Compound & Symmetry & Case & Functional & Remark & Result \\
\hline
Ta3Nb4Co6 & R-3m & - & ML-r2SCAN & - & Drude plasma frequency 2.17 eV \\
trigonal CsK$_3$Na$_2$As$_2$ & P3m1 & - & ML-HSE06 & - & estimated electronic band gap 0.76 eV \\
LiCd2InSb4 & Pc & As on Sb's site, in the growth that favours it most & ML-r2SCAN with HSE06 band edges & further charges may be stable & defect formation enthalpy with the Fermi energy at midgap 0.06 eV \\
bilayer Hf2PTe2 & - & - & ML-r2SCAN+rVV10 & this method failed a lab check & work of separation 0.355 J/m2 \\
Ga$_{0.625}$In$_{0.375}$N/Al$_{0.875}$In$_{0.125}$N, coherently strained to (0001)-oriented GaN & - & - & ML-HSE06+SOC & this method failed a lab check & ΔE$_v$ (In$_{0.375}$Ga$_{0.625}$N relative to In$_{0.125}$Al$_{0.875}$N) 0.83 eV \\
C10H8N2S & P-1 & - & ML-HSE06 & - & estimated electronic band gap 3.39 eV \\
orthorhombic Ta$_3$AlB$_4$ & Pmmm & - & ML-r2SCAN & - & estimated electronic band gap 0.00 eV \\
Na2YMoO4(PO4) & Ibca & - & ML-HSE06 & - & estimated electronic band gap 5.82 eV \\
(100)-oriented cubic Li$_9$Ta$_3$Te$_4$S$_8$ surface & P-43m & - & ML-r2SCAN+rVV10 & - & ionization potential (IP) 4.88 eV \\
orthorhombic PbZrO$_3$ & Pbam & lead diffusion via vacancies, ion charge: 2, path: the easiest & ML-HSE06 on a learned potential's paths & - & migration barrier 2.83 eV \\
cubic FrRb$_2$PdCl$_5$ & P-43m & - & ML-r2SCAN & - & static ε$_r$ 5.73 \\
β-AlGa$_{0.75}$In$_{0.25}$O$_3$/β-AlGaO$_3$, coherently strained to (001)-oriented β-Ga$_2$O$_3$ & - & - & an ML model of a dielectric-dependent hybrid+SOC & this method failed a lab check & ΔE$_c$ (β-AlGaO$_3$ relative to β-AlIn$_{0.25}$Ga$_{0.75}$O$_3$) 0.36 eV \\